BaPd2Sn [Cm]
functional: ML-r2SCAN
estimated energy band gap: 0.00 eV